These calculated values have been blurred a little, so none is exact.

For an AlAsSb (Sb fraction 0.9375)/In0.875Ga0.125As0.875P0.125 heterostructure grown on InAs(110), the approximate HSE06+SOC barrier height for holes going from AlAs0.0625Sb0.9375 to In0.875Ga0.125As0.875P0.125 is -0.02 eV.
Applied to AlN/In0.25Ga0.75N on GaN(0001) (remark: this method failed a lab check: barrier for holes), approximate HSE06+SOC gives the barrier height for holes going from AlN to In0.25Ga0.75N as -0.90 eV.
Using approximate dielectric-dependent hybrid+SOC, we find that the barrier height for holes going from β-In0.25Ga1.75O3 to β-Al0.25Ga1.75O3 for β-In0.25Ga1.75O3/β-Al0.25Ga1.75O3 on β-In0.25Ga1.75O3(−201) (remark: this method failed a lab check: barrier for holes) is 0.3 eV.
Going by approximate HSE06+SOC, the barrier height for holes going from MgS to ZnS0.375Se0.625 for a MgS/ZnSSe (Se fraction 0.625) heterostructure grown on Hg0.5Zn0.5S(001) should be -1.59 eV.
Approximate HSE06+SOC barrier height for holes going from In0.6875Ga0.3125As0.5625P0.4375 to In0.375Al0.625As for an In0.6875Ga0.3125As0.5625P0.4375/InAlAs (In fraction 0.375) heterostructure grown on InP(001): about 0.2 eV.
The approximate dielectric-dependent hybrid+SOC value of the barrier height for holes going from β-In0.5Ga1.5O3 to β-Al0.25In0.5Ga1.25O3 for a β-(In0.25Ga0.75)2O3/β-Al0.25In0.5Ga1.25O3 heterostructure grown on β-Al0.25In0.5Ga1.25O3(001) (remark: this method failed a lab check: barrier for holes) is about -0.1 eV.
The value we adopt for the approximate HSE06+SOC barrier height for holes going from ZnS0.875Te0.125 to Hg0.125Zn0.875S of a ZnSTe (Te fraction 0.125)/HgZnS (Hg fraction 0.125) heterostructure grown on ZnS0.875Te0.125(001) is about 0.5 eV.
Based on approximate HSE06+SOC, the barrier height for holes going from Al0.0625Ga0.9375N to In0.25Al0.75N for an AlGaN (Al fraction 0.0625)/InAlN (In fraction 0.25) heterostructure grown on GaN(10−10) (remark: this method failed a lab check: barrier for holes) is estimated at 0.32 eV.
